These calculated values have been blurred a little, so none is exact

With approximate DFT-HSE06, we obtain for the titanium-hydrogen pair (Ti_Hf–H_i) in monoclinic hafnium(IV) oxide a pair binding energy (positive means attraction) for Ti_Hf^- + H_i^- → (Ti_Hf–H_i)^2- of -0.06 eV.